Estimates from a network trained on simulations for materials that may not exist

We ran ML-r2SCAN on a-Si₀.₈₄Y₀.₁₆O₁.₀₂₁N₀.₅₉₉ (remark: a learned potential made the glass) and found that its ΔE_form is -2.3 eV/atom. When the (0 1 0) surface plane of Cd₂ZnGaGe₂As₅S (P1, No. 1) is calculated with ML-r2SCAN, the surface energy γ is 0.6 J/m2. We ran ML-HSE06+SOC on the GaSb₀.₃₁₂₅As₀.₆₈₇₅/AlAs interface, strained to GaAs (001) (remark: this method failed a lab check) and found that its conduction-band edge of the second layer above that of the first layer is 0.0 eV. We ran an ML model of a learned potential on a-In₁₆As₂₇Sb₂₃S₃₄ and found that its mass density is 4.9 g cm⁻³. When Cu₃PSe₂S₂ (C2, No. 5) is calculated with ML-r2SCAN, the clamped-ion permittivity ε∞ computed with the r2SCAN functional is 11. We ran ML-r2SCAN on AgMg2AlTe4 (I-42m) and found that its high-frequency dielectric constant ε∞ is 6.1. We ran ML-r2SCAN on Tc₃Ni on a-HfO₂ (remark: a learned potential made the glass; this method failed a lab check) and found that its gate electrode EWF is 4.2 eV. We ran ML-r2SCAN+U and HSE06 on KLi₁₅Fe₃O₁₅ (P1̄, No. 2) and found that its high-frequency dielectric constant ε∞ is 3.8. When a Na interstitial in zirconium germanate (I4₁/a, No. 88) is calculated with an ML model of the study of a defect (r2SCAN, against HSE06's band edges) (remark: further charges may be stable), the energy of formation of the defect with the Fermi energy at the gap centre, in the growth limit that favours it is 3.4 eV. When HfCu₃ (Pm3̄m, No. 221) is calculated with ML-r2SCAN, the modulus of rigidity (G) is 37 GPa. We ran ML-r2SCAN on AgCuSbO₄ (Imma, No. 74) and found that its predicted energy gap is 0.4 eV. We ran ML-r2SCAN on crystalline MoNbN₂ on a-Al₂O₃ (remark: a learned potential made the glass) and found that its unrelaxed interfacial separation energy per unit area is 1.6 J/m2.